# Estimates from a network trained on simulations for real and hypothetical materials (not simulated directly)

Li2N (No. 164) was studied in ML-r2SCAN meta-GGA, where its bulk elastic modulus equals 53 GPa.

MnTlAs5P2Se12 (Cc) was studied in ML-HSE06 hybrid DFT, where its predicted energy band gap equals 1.68 eV.